{"compound": "RhAl5Ge3", "space_group": "Amm2", "system": "(140) surface", "method": "ML-DFT-r2SCAN", "work function φ [eV]": 4.43}
{"compound": "MoGa6Al7Mn6As7Br", "space_group": "R3, no. 146", "method": "ML-r2SCAN+rVV10", "G [GPa]": 35.6}